Neural-network predictions for known or invented materials

With ML-r2SCAN with HSE06 band edges, we obtain for N-site S (SN) in ordered Ga$_{0.25}$Al$_{0.75}$N (Pm) (growth conditions most conducive to defect formation) (remark: further charges may be stable) a formation energy (E$_F$ = E$_g$/2) of 1.90 eV. Calculations on the (11-21) surface of Mo2AlGe3 (P3212) with ML-r2SCAN meta-GGA yield a work function φ of 4.46 eV. With ML-r2SCAN+D4, we obtain for the (111) surface of Nb2VTe9 (P21/m) a specific surface energy of 0.21 J/m^2. With ML-r2SCAN+rVV10, we obtain for P63/mmc Zr(0001) on Cm ScAl3N4(010) [wurtzite (11-20)] (remark: this method failed a lab check) a W$_{sep}$ of 2.68 J/m^2. With ML-r2SCAN+rVV10, we obtain for the (001) surface of ScTe2 (C2/m) a specific surface energy of 0.35 J/m^2. With ML-r2SCAN with HSE06's shift, we obtain for amorphous aluminum lanthanum oxynitride (Al$_{0.72}$La$_{0.28}$O$_{1.147}$N$_{0.235}$) (remark: a learned potential made the glass; this method failed a lab check) a predicted band gap energy by the Tauc method of 4.72 eV. Calculations on Pd(111) on BeO(10−10) (wurtzite structure) with ML-r2SCAN+rVV10 (remark: this method failed a lab check) yield a W$_{sep}$ of 0.88 J/m^2. With ML-r2SCAN+rVV10, we obtain for a film of Re(0001) on rhombohedral perovskite-type LaAlO$_3$(11$\bar{2}$0) (remark: this method failed a lab check) a W$_{sep}$ of 1.50 J/m^2. Calculations on the (001) surface of FeCoP2O7 (P-1) (from the bulk band edges) with ML-r2SCAN+U yield an E$_{vac}$ − E$_{VBM}$ of 6.53 eV. With ML-r2SCAN+U on a learned potential's paths, we obtain for migration of the Cd vacancy in LaCd$_2$SbO$_6$ (C2/m) (ion charge: 2, path: the easiest) a migration barrier of 1.53 eV. With ML-r2SCAN+rVV10 with HSE06 band edges, we obtain for Pt3Sn(111) on NaCl(110) (rock salt structure) a φ$_{Bn}$ of 3.39 eV. Calculations on the Hg self-interstitial (Hg$_{\mathrm{i}}$) in ordered Hg$_{0.5}$Mg$_{0.5}$S (Pna2$_1$) (growth conditions most conducive to defect formation) with ML-r2SCAN with HSE06 band edges (remark: further charges may be stable) yield a formation energy (E$_F$ = E$_g$/2) of 1.19 eV. Calculations on the (101) surface of RbLaPdO3 (C2/m) with ML-r2SCAN+rVV10 yield an E$_{vac}$ − E$_{VBM}$ of 3.50 eV. Calculations on Ga$_3$Ba$_4$Si (Pmm2) with ML-optB86b-vdW yield a predicted electronic band gap of 0.00 eV. Calculations on a (1 0 3)-oriented In$_2$Sr$_3$O$_6$ surface (I4/mmm) (from the bulk band edges) with ML-HSE06 hybrid DFT yield an E$_{vac}$ − E$_{VBM}$ of 4.13 eV. Calculations on Si-site P (PSi) in ZnCuAgSiTe$_4$ (I$\bar{4}$) with ML-r2SCAN+rVV10 with HSE06 band edges (remark: further charges may be stable) yield an ε(+/0) − E$_v$ of 0.38 eV.